Surrogate-model predictions

ML-estimated r²SCAN+rVV10 predicts that AgGaSe₂(101) deposited on KTbS₂(0001) has a work of separation of 0.3 J/m².

ML-estimated r²SCAN+rVV10 predicts that cubic La(110) deposited on Li(110) has a work of separation of 1.2 J/m².

ML-estimated r²SCAN+rVV10 gives P212121 As2O5(100) on P63/mmc WSe2(0001) a work of separation of 0.5 J/m².

ML-estimated r²SCAN+rVV10 gives LaPd₃(100) deposited on Au(111) a work of separation of 2.7 J/m².

ML-estimated r²SCAN+rVV10 gives F-43m NiMnSb(100) on F-43m InSb(100) (remark: this method failed a lab check: work of separation) a work of separation of 1.9 J/m².

ML-estimated r²SCAN+rVV10 predicts that K₂Te(111) deposited on trigonal GeO₂(101̄0) has a work of separation of 1.1 J/m².

ML-estimated r²SCAN+rVV10 gives ZrMo₂(110) deposited on CaTiO₃(100) (remark: this method failed a lab check: work of separation) a work of separation of 2.9 J/m².

ML-estimated r²SCAN+rVV10 gives VIr₃(110) deposited on HfMo₂(110) a work of separation of 6.4 J/m².

ML-estimated r²SCAN+rVV10 gives HfSiS(001) deposited on Nb₂AlC(0001) a work of separation of 2.7 J/m².

ML-estimated r²SCAN+rVV10 predicts that R-3m CsICl2(10-11) on Fm-3m ZrO2(110) has a work of separation of 0.9 J/m².

ML-estimated r²SCAN+rVV10 predicts that Nb(100) deposited on Nb₃Te₄(101̄0) has a work of separation of 2.4 J/m².

ML-estimated r²SCAN+rVV10 predicts that Ni₂Si(001) deposited on Ti₅Te₄(110) has a work of separation of 1.7 J/m².